CaSn$_{2}$P$_{2}$ in P4$_{2}$mc
functional: ML-r²SCAN
hole mass: 0.35 m_e

Lu$_{2}$CuO$_{4}$ in I4/mmm
functional: ML-r²SCAN
hole mass: 0.58 m_e